Crystal; Space group; Theory; Result
Pd6AlF; P4/mmm; ML-r2SCAN meta-GGA; plasma frequency 3.80 eV
Mn3NiCo4Sb2; P1; ML-r2SCAN meta-GGA; estimated E_gap 0.00 eV